Surrogate-model predictions

## ThIr₅(11-21) (P6/mmm) grown on ZrTe(10-11) (P-6m2)
ML-r²SCAN+rVV10 results
work of separation per unit area: 3.59 J/m²

## Pa-3 PdAs2(110) on Im-3m Li(110)
ML-r²SCAN+rVV10 results
work of separation per unit area: 2.29 J/m²

## I4/mmm Sr4P2O(001) on P63mc AlN(10-10)
ML-r²SCAN+rVV10 results
work of separation per unit area: 2.07 J/m²

## MnPt(101) (P4/mmm) grown on WS₂(0001) (P6₃/mmc)
ML-r²SCAN+rVV10 results
remark: this method failed a lab check: work of separation
work of separation per unit area: 0.78 J/m²

## Os(0001) bonded to TiSi-terminated Ti₅Si₃(10−11) (Mn5Si3 structure)
ML-r²SCAN+rVV10 results
remark: this method has passed no lab check, and failed one on pairs that react
interface separation energy: 4.23 J/m²

## ScSi(010) (Cmcm) grown on Cu₂HgGeS₄(110) (I-42m)
ML-r²SCAN+rVV10 results
remark: this method failed a lab check: work of separation
work of separation per unit area: 1.92 J/m²

## Ir₃Si(101) (I4/mcm) grown on RhF₃(01-12) (R-3c)
ML-r²SCAN+rVV10 results
remark: this method failed a lab check: work of separation
work of separation per unit area: 1.6 J/m²

## AlPO₄(0001) (P3₁21) grown on GaPO₄(0001) (P3₁21)
ML-r²SCAN+rVV10 results
work of separation per unit area: 3.77 J/m²

## HoTl(110) (Pm-3m) grown on Zn₂PN₃(100) (Cmc2₁)
ML-r²SCAN+rVV10 results
remark: this method failed a lab check: work of separation
work of separation per unit area: 1.94 J/m²

## ZrRh₃(111) (Pm-3m) grown on Ag(100) (Fm-3m)
ML-r²SCAN+rVV10 results
work of separation per unit area: 2.93 J/m²

## ZrGe₂(021) (Cmcm) grown on TaAs(103) (I4₁md)
ML-r²SCAN+rVV10 results
work of separation per unit area: 1.67 J/m²

## MoB₂(10-11) (R-3m) grown on NbN(10-12) (P-6m2)
ML-r²SCAN+rVV10 results
work of separation per unit area: 4.23 J/m²

## HfW₂(100) (Fd-3m) grown on Ti₃SiC₂(0001) (P6₃/mmc)
ML-r²SCAN+rVV10 results
work of separation per unit area: 5.2 J/m²

## CuS(0001) (P6₃/mmc) grown on Ti₃Al(0001) (P6₃/mmc)
ML-r²SCAN+rVV10 results
work of separation per unit area: 4.36 J/m²

## P63/mmc AuSn(10-10) on Fm-3m CrN(100)
ML-r²SCAN+rVV10 results
remark: this method failed a lab check: work of separation
work of separation per unit area: 1.07 J/m²

## Im-3m Nb(110) on Pm-3m ScPd3(100)
ML-r²SCAN+rVV10 results
work of separation per unit area: 4.53 J/m²